Machine-learning estimates, not calculations

Within estimated DFT-HSE06, a silicon–carbon defect pair (Si<sub>i</sub>–C<sub>Si</sub>) in low quartz (silica) (remark: shallow levels aren't counted) is found to have a charge-state transition level (0/+2) referenced to the VBM of 4.18 eV.
Within ML-estimated DFT-HSE06, a chromium–fluorine defect pair (Cr<sub>i</sub>–F<sub>N</sub>) in gallium nitride (remark: shallow levels aren't counted) is found to have a charge-state transition level (+3/+4) referenced to the VBM of 0.77 eV.
A vacancy–zinc defect pair (VO–ZnMg) in magnesium oxide was studied in estimated DFT-HSE06 (remark: shallow levels aren't counted), where its charge-state transition level (+1/+2) referenced to the VBM equals 2.65 eV.
Within estimated DFT-HSE06, a nitrogen–bromine defect pair (N<sub>i</sub>–Br<sub>O</sub>) in rhombohedral LAO in R-3c (remark: shallow levels aren't counted) is found to have a charge-state transition level (+2/+3) referenced to the VBM of 1.22 eV.
An oxygen–phosphorus defect pair (O<sub>i</sub>–P<sub>O</sub>) in cubic yttria was studied in surrogate DFT-HSE06 (remark: shallow levels aren't counted), where its charge-state transition level (−1/+1) referenced to the VBM equals 3.33 eV.
Within surrogate DFT-HSE06, a sulfur–sulfur defect pair (SC–SC) in 4H-silicon carbide (remark: shallow levels aren't counted) is found to have a charge-state transition level (+1/+2) referenced to the VBM of 2.72 eV.
Within estimated DFT-HSE06, an oxygen–magnesium defect pair (O<sub>i</sub>–Mg<sub>Zn</sub>) in IGZO in P2/m (ordered alloy structure) (remark: shallow levels aren't counted) is found to have a charge-state transition level (0/+1) referenced to the VBM of 0.68 eV.
Within estimated DFT-HSE06, Cl on Sb's site next to Fe on Ga's site in zinc-blende GaSb in F-43m (remark: shallow levels aren't counted) is found to have a charge-state transition level (0/+1) referenced to the VBM of 0.62 eV.
Within surrogate DFT-HSE06, a gold–arsenic defect pair (AuSi–AsSi) in zincblende SiGe (ordered alloy structure) (remark: shallow levels aren't counted) is found to have a charge-state transition level (−1/0) referenced to the VBM of 0.63 eV.
A defect pair of a Re dopant on a Sn site and interstitial Cl in cassiterite (tin dioxide) was studied in surrogate DFT-HSE06 (remark: shallow levels aren't counted), where its charge-state transition level (+2/+3) referenced to the VBM equals 1.67 eV.
Within ML-predicted DFT-HSE06, a sodium–phosphorus defect pair (Na<sub>i</sub>–P<sub>C</sub>) in carbon in Fd-3m (remark: shallow levels aren't counted) is found to have a charge-state transition level (0/+1) referenced to the VBM of 4.11 eV.
Within estimated DFT-HSE06, a carbon–molybdenum defect pair (C<sub>i</sub>–Mo<sub>W</sub>) in 2H-tungsten disulfide (remark: shallow levels aren't counted) is found to have a charge-state transition level (0/+1) referenced to the VBM of 0.7 eV.